Estimates for ideal, clean interfaces

Formula, Functional, Remark, Work of separation [J/m2]
P6_3/mmc C (0001) on a Pm-3m SrZrO3 (100) substrate, surrogate r2SCAN+rVV10, this method failed a lab check: work of separation, 0.47
Fddd Sc2Te3 (001) on a Fd-3m ZnGa2O4 (110) substrate, surrogate r2SCAN+rVV10, -, 1.17
R-3m Sb (01-15) on a Pm-3m ScPt (110) substrate, surrogate r2SCAN+rVV10, -, 1.42
I23 Bi12SiO20(100) on Fm-3m Rb2SnCl6(100), surrogate r2SCAN+rVV10, -, 0.33
Pnma YCrO3 (001) on a P6_3/mmc WS2 (0001) substrate, surrogate r2SCAN+rVV10, -, 0.45
I4/mmm Ca4P2O (001) on a Pmn2_1 Te2SO7 (010) substrate, surrogate r2SCAN+rVV10, -, 0.32
Fd-3m Co3O4(100) on I-42d AgGaS2(101), surrogate r2SCAN+rVV10, -, 1.76
Fm-3m CoSi2 (111) on a Fm-3m Cu (100) substrate, surrogate r2SCAN+rVV10, -, 3.03
Fm-3m ZrO2(111) on R-3m AgScO2(0001), surrogate r2SCAN+rVV10, -, 0.95
Pbam Y4C5(100) on Pmn21 AgCu2PS4(010), surrogate r2SCAN+rVV10, this method failed a lab check: work of separation, 1.67
Pm-3m Sc3InN (110) on a C2 Ni5Ge3 (100) substrate, surrogate r2SCAN+rVV10, -, 3.14
I4/mmm VNi3 (001) on a Fm-3m Au (110) substrate, surrogate r2SCAN+rVV10, -, 3.39
Cmmm Nb5B6 (010) on a P6_3mc AlN (10-10) substrate, surrogate r2SCAN+rVV10, this method failed a lab check: work of separation, 2.92
F-43m AlSb (100) on a Pn-3m Cu2O (110) substrate, surrogate r2SCAN+rVV10, -, 2.15
F-43m LuNiSb (100) on a P4_2/mnm MgH2 (100) substrate, surrogate r2SCAN+rVV10, -, 1.34
Pm-3m CuAu3 (100) on an I4/mmm SrO2 (001) substrate, surrogate r2SCAN+rVV10, this method failed a lab check: work of separation, 0.77
C2/m Pt3Si (11-1) on a R-3 MgPSe3 (0001) substrate, surrogate r2SCAN+rVV10, this method failed a lab check: work of separation, 0.71
Ta (110)/wurtzite-structured GaN (11−20) stack, surrogate r2SCAN+rVV10, this method failed its lab check, 3.2
I4_1md TaP (001) on a P-3m1 BaMg2Sb2 (0001) substrate, surrogate r2SCAN+rVV10, this method failed a lab check: work of separation, 2.17
Pnma NdScO3 (001) on an I-42d CuGaS2 (101) substrate, surrogate r2SCAN+rVV10, -, 1.17
P6_322 Ni3N (0001) on a Cmce Ga (001) substrate, surrogate r2SCAN+rVV10, -, 3.55
I4/mcm Ta5Ge3 (110) on a Fm-3m Au (110) substrate, surrogate r2SCAN+rVV10, -, 3.3
P6_3/mmc MoTe2 (0001) on a R-3m Ba2NF (01-12) substrate, surrogate r2SCAN+rVV10, -, 0.37
R-3m CdCl2(0001) on P-3m1 ZrS2(0001), surrogate r2SCAN+rVV10, -, 0.24